1. Ca2Ga10Te14Se3 (space group C2/m): ML-r²SCAN+rVV10 bulk modulus divided by modulus of rigidity 1.85
2. Ni3Ge2Si (space group P21/c): ML-DFT-r2SCAN bulk modulus divided by modulus of rigidity 2.12
3. Y₃ZrNb₂ (space group P3̄m1, no. 164): ML-DFT-r2SCAN bulk modulus divided by modulus of rigidity 2.26
4. Y₅SbS₅ (space group C2/m, no. 12): ML-DFT-r2SCAN bulk modulus divided by modulus of rigidity 1.60
5. GdY₂V₃Ru₃O₁₈ (space group P3, no. 143): ML-DFT-r2SCAN bulk modulus divided by modulus of rigidity 2.40
6. InB3S6 (space group C2): ML-DFT-r2SCAN bulk modulus divided by modulus of rigidity 1.73
7. Ti₂MnNiSb₅Pd (space group P3̄m1, no. 164): ML-DFT-r2SCAN bulk modulus divided by modulus of rigidity 2.03
8. Zn2CuVO6 (space group P1): ML-r²SCAN+U bulk modulus divided by modulus of rigidity 2.70
9. CaMn2Ga2C (space group P4/mmm): ML-DFT-r2SCAN bulk modulus divided by modulus of rigidity 1.33
10. Y₂RuIrAg (space group Imm2, no. 44): ML-DFT-r2SCAN bulk modulus divided by modulus of rigidity 3.24
11. MgPt₃ (space group I4/mmm, no. 139): ML-DFT-r2SCAN bulk modulus divided by modulus of rigidity 2.51
12. Sr₃Pd₆Al₂ (space group Im3̄m, no. 229): ML-DFT-r2SCAN bulk modulus divided by modulus of rigidity 2.13
13. La6V3CrOF18 (space group R3): ML-r²SCAN+U+rVV10 bulk modulus divided by modulus of rigidity 2.53
14. MnSe6O13 (space group R-3): ML-r²SCAN+U bulk modulus divided by modulus of rigidity 1.45
15. La₅CaBi₄ (space group C2/m, no. 12): ML-r²SCAN+rVV10 bulk modulus divided by modulus of rigidity 1.92
16. HfGa₅Ir₂ (space group I4̄, no. 82): ML-DFT-r2SCAN bulk modulus divided by modulus of rigidity 2.53